According to ML-r2SCAN+rVV10, SiSn2 [Pnma] has an E$_{coh}$ (SOC) of 3.65 eV per atom. According to ML-r2SCAN, La2GaGe6 [P-6m2] has a R at the reflectance dip of 56.4 %. At the ML-r2SCAN+rVV10 level, Na3CuS12Br4 [P-1] shows an E$_{form}$ (SOC) of -0.49 eV per atom. According to ML-r2SCAN, SrPbSiO$_{4}$ [P2$_{1}$2$_{1}$2$_{1}$] has an ω$_{LO}$,max of 990 cm-1. At the ML-r2SCAN level, MgAgGa [P$\bar{6}$m2] shows a C$_{44}$ of 25.1 GPa. According to ML-HSE06, WS2O9 [P-1] has a reflectivity below the band gap of 0.0653. At the ML-r2SCAN level, Zr$_{8}$Ti$_{2}$V$_{3}$CuMo [Pc] shows a C$_{33}$ of 151 GPa. According to ML-r2SCAN+U, MnPaF6 [R-3] has a slope of ln(magnetic moment) vs. ln(volume) of 0.01. According to ML-r2SCAN, Ti$_{2}$In$_{4}$Ag$_{7}$Pd$_{6}$Au$_{11}$ [P3m1] has a lowest bulk plasmon energy of 11.1 eV. According to ML-HSE06, TiSeF$_{6}$ [R$\bar{3}$] has a Δn of 0.047. According to ML-PBEsol, HfScAs [Pnma] has a V/N of 18.8 Å3/atom. At the ML-r2SCAN level, LiPrTi$_{2}$O$_{6}$ [Pmc2$_{1}$] (remark: 4f levels left out) shows a predicted smallest direct gap of 3.48 eV. At the ML-HSE06+SOC level, the AlSb/In$_{0.1875}$Al$_{0.8125}$As$_{0.6875}$Sb$_{0.3125}$ heterojunction, strained to Al$_{0.5625}$Ga$_{0.4375}$Sb (110) shows a predicted bandgap of AlSb of 1.45 eV. According to ML-r2SCAN, Tm$_{3}$Al$_{5}$O$_{12}$ garnet has a maximum phonon gap width Δω$_{max}$ of 36 cm-1. According to ML-r2SCAN+rVV10, Cu(111) on top of GaAs(110) has a shortest nearest-neighbour distance across the interface of 2.37 angstrom. At the ML-r2SCAN+rVV10 shifted to the HSE06 gap level, Ba$_{2}$GeSe$_{4}$S$_{5}$ [P$\bar{4}$m2] shows an optical anisotropy Δn (589 nm) of 0.103. According to ML-r2SCAN, Nd$_{4}$O$_{4}$S$_{3}$ [Amm2] has a vibrational free energy F$_{vib}$ at T = 50 K of 47.3 meV per atom. According to ML-r2SCAN, BaB$_{5}$O$_{7}$F$_{3}$ [Cmc2$_{1}$] has a Fröhlich polaron constant α of conduction electrons of 2.89. At the ML-HSE06 level, Na$_{7}$Cr$_{7}$PHF$_{9}$ [P3] shows a predicted smallest direct gap of 1.10 eV. At the ML-r2SCAN+U and HSE06 level, NiCoTe$_{2}$O$_{8}$ [P1] shows a largest thickness-shear coupling k² of 2.4 %. According to ML-r2SCAN, BaPd3Te [I4mm] has an imaginary part of the dielectric function at 633 nm of 13.5. According to ML-r2SCAN, Nd$_{2}$MgZnNiPd [P$\bar{6}$2m] has an unscreened Drude ħω_p of 3.48 eV. According to ML-r2SCAN, Hf$_{3}$AuAs [C2/m] has a predicted E$_{g}$^SOC of 0.00 eV. At the ML-r2SCAN level, Sr$_{4}$Mg$_{3}$Al [P4/mmm] shows a N(E$_{F}$) of 0.75 per eV per atom.